# Predictions of a model fitted to DFT

- Nb (110)/1L PdSe2: ML-r2SCAN+rVV10 unrelaxed work of separation W_sep 5.27 J m⁻²
- Pd (111)/1L antimonene: ML-r2SCAN+rVV10 unrelaxed work of separation W_sep 2.09 J m⁻²
- monolayer MoSi2N4 on PdBi2: ML-r2SCAN+rVV10 unrelaxed work of separation W_sep 0.31 J m⁻²
- HfN (100)/1L PdS2: ML-r2SCAN+rVV10 unrelaxed work of separation W_sep 3.61 J m⁻²
- NbN (100)/1L α-In2Se3 (tetrahedral In down): ML-r2SCAN+rVV10 unrelaxed work of separation W_sep 1.47 J m⁻²
- TiN (100)/1L α-In2Se3 (tetrahedral In down): ML-r2SCAN+rVV10 unrelaxed work of separation W_sep 0.57 J m⁻²
- Ag (111)/1L WS2: ML-r2SCAN+rVV10 unrelaxed work of separation W_sep 0.63 J m⁻²
- graphite/1L GeSe: ML-r2SCAN+rVV10 unrelaxed work of separation W_sep 0.37 J m⁻²
- VTe2/1L WS2: ML-r2SCAN+rVV10 unrelaxed work of separation W_sep 0.29 J m⁻²
- Sc (0001)/1L Sb2Te3: ML-r2SCAN+rVV10 unrelaxed work of separation W_sep 4.09 J m⁻²
- Pb (111)/1L PbI2: ML-r2SCAN+rVV10 unrelaxed work of separation W_sep 0.25 J m⁻²
- Al (110)/1L MoSSe (Se side down): ML-r2SCAN+rVV10 unrelaxed work of separation W_sep 0.60 J m⁻²